Estimated by a model fitted to DFT

LiTaO3 (R3c), migration of interstitial nitrogen, rhombohedral, charge +1 by surrogate HSE06 → migration barrier 1.51 eV
beta-Si3N4, As_N-Zr_Si complex by surrogate HSE06 → complex binding energy, As_N(+2) + Zr_Si(0) → As_N–Zr_Si(+2) 0.94 eV
monoclinic ZrO2, As on Zr's site next to N on O's site by ML-estimated HSE06 (remark: shallow levels aren't counted) → thermodynamic charge transition level (+4/+2) from the valence band 1.72 eV
germanium, single N atom replacing Ge and the Pt-on-Ge substitution side by side by ML-estimated HSE06 (remark: shallow levels aren't counted) → +1/0 level, VBM-referenced 0.16 eV
monoclinic Ga2O3, nearest-neighbour pair of Cl at a site normally held by O and the F_i defect by ML-HSE06 → binding energy (positive if they attract) (Fermi level at mid-gap) 0.88 eV
antiferrodistortive SrTiO3, Hf_Sr-I_O complex by estimated HSE06 → binding energy (positive if they attract) (Hf_Sr(+2) + I_O(+1) → Hf_Sr–I_O(+3)) 0.16 eV
HfO2 (Pca21), Si migration by the vacancy mechanism, polar orthorhombic, on O's site, paired with a vacancy of O, charge -2 by ML-estimated r2SCAN → migration enthalpy 3.14 eV
rutile SnO2, Hf in place of one Sn atom next to Zn on the Sn site by ML-estimated HSE06 → binding energy (attraction positive) for Hf_Sn(+1) + Zn_Sn(+1) → Hf_Sn–Zn_Sn(+2) 0.33 eV
Cu2O (Pn-3m), Zn interstitial carrying total charge 0, cuprite by ML-r2SCAN → migration energy 0.42 eV
3C-SiC, Au_int(-1) by ML-r2SCAN → migration barrier 1.34 eV
wurtzite GaN, Li on Ga's site next to Sn on Ga's site by ML-estimated HSE06 → binding energy of the pair in charge state -1 1.01 eV
rhombohedral LaAlO3, Ag interstitial in charge state 0 by ML-r2SCAN → migration barrier 1.23 eV
wurtzite AlN, Li-on-Al substitution and substitutional As on the N site side by side by estimated HSE06 (remark: shallow levels aren't counted) → thermodynamic charge transition level (+3/+2) from the valence band 0.94 eV
low quartz (SiO2), Nb on the Si sublattice immediately neighbouring the Na_i defect by ML-estimated HSE06 → fixed-charge binding energy for Nb_Si(0) + Na_i(+1) → Nb_Si–Na_i(+1) 0.29 eV
zinc-blende GaSb, La atom occupying a Ga site next to Zn in place of one Ga atom by estimated HSE06 → energy gain upon La_Ga(0) + Zn_Ga(-1) + h⁺ → La_Ga–Zn_Ga(0) 0.11 eV
MgO (Fm-3m), Sc_Mg substitution beside an O atom occupying a Mg site by ML-predicted HSE06 (remark: shallow levels aren't counted) → distance of the +2/+1 level below the conduction band 4.21 eV